# Predictions of a model fitted to DFT (not first-principles results)

With ML-RPBE, we obtain for a (111) slab of SnTe (stannous telluride) (F-43m) a CO adsorption energy (RPBE) of -0.03 eV. Calculations on Cu2F3Cl (C2/m) with ML-r²SCAN+rVV10 yield a hole mass of 4.7 m0.